Estimated by a model fitted to DFT

[estimated r²SCAN+rVV10] P6/mmm LaCu2(0001) on P-3m1 Pr2O3(0001) (remark: this method failed a lab check: work of separation): separation work = 1.2 J/m^2
[estimated r²SCAN+rVV10] HfGe2(010) [Cmcm]/CuS(0001) [P6_3/mmc] stack: separation work = 2.3 J/m^2
[estimated r²SCAN+rVV10] Hf2Si(001) [I4/mcm]/BaPd(010) [Cmcm] stack: separation work = 2.1 J/m^2
[estimated r²SCAN+rVV10] Mg(10-10) [P6_3/mmc]/CuAl(10-1) [C2/m] stack: separation work = 1.8 J/m^2
[estimated r²SCAN+rVV10] Zr5Al3C(10-11) [P6_3/mcm]/Pt(100) [Fm-3m] stack: separation work = 5.4 J/m^2
[estimated r²SCAN+rVV10] FeNi3(110) [Pm-3m]/Ca2Sn(100) [Pnma] stack (remark: this method failed a lab check: work of separation): separation work = 2 J/m^2
[estimated r²SCAN+rVV10] TiGa3(001) [I4/mmm]/W(100) [Pm-3n] stack: separation work = 4.6 J/m^2
[estimated r²SCAN+rVV10] CoAl(100) [Pm-3m]/YPt3(100) [Pm-3m] stack: separation work = 5.9 J/m^2
[estimated r²SCAN+rVV10] Ni2Ge(100) [Pnma]/Re(0001) [P6_3/mmc] stack: separation work = 3.8 J/m^2
[estimated r²SCAN+rVV10] ZrTe5(010) [Cmcm]/Pr2O3(0001) [P-3m1] stack (remark: this method failed a lab check: work of separation): separation work = 0.6 J/m^2
[estimated r²SCAN+rVV10] AlAs(100) [F-43m]/ZnP2(001) [P4_32_12] stack: separation work = 1 J/m^2
[estimated r²SCAN+rVV10] MoSi2(001) [I4/mmm]/V2B3(010) [Cmcm] stack: separation work = 4.4 J/m^2
[estimated r²SCAN+rVV10] NiTe2(0001) [P-3m1]/ThNiSn(100) [F-43m] stack (remark: this method failed a lab check: work of separation): separation work = 1.4 J/m^2
[estimated r²SCAN+rVV10] YPt3(100) [Pm-3m]/WSi2(101) [I4/mmm] stack: separation work = 4.5 J/m^2
[estimated r²SCAN+rVV10] Cu3Au(100) [Pm-3m]/InN(11-20) [P6_3mc] stack (remark: this method failed a lab check: work of separation): separation work = 2.2 J/m^2
[estimated r²SCAN+rVV10] I4/mcm Ta2Si(101) on Fd-3m Si(100) (remark: this method failed a lab check: work of separation): separation work = 3.4 J/m^2
[estimated r²SCAN+rVV10] YPt3(100) [Pm-3m]/Ni2B(101) [I4/mcm] stack: separation work = 4.1 J/m^2
[estimated r²SCAN+rVV10] TiIr3(100) [Pm-3m]/NiGe(001) [Pnma] stack: separation work = 4 J/m^2
[estimated r²SCAN+rVV10] BaBiO3(111) [C2/m]/InP(110) [F-43m] stack: separation work = 1.9 J/m^2
[estimated r²SCAN+rVV10] Fm-3m Au(100) on I41/amd Mo2N(001): separation work = 3 J/m^2
[estimated r²SCAN+rVV10] R-3m Ba3As2O8(0001) on Pnma LaInO3(110): separation work = 1.2 J/m^2
[estimated r²SCAN+rVV10] TbHg(110) [Pm-3m]/Nb3B4(101) [Immm] stack: separation work = 3.1 J/m^2
[estimated r²SCAN+rVV10] CsICl2(01-12) [R-3m]/Si(110) [Fd-3m] stack: separation work = 1.5 J/m^2
[estimated r²SCAN+rVV10] R-3m Ca2Pt3O8(0001) on 6H SiC(0001)B: separation work = 2.7 J/m^2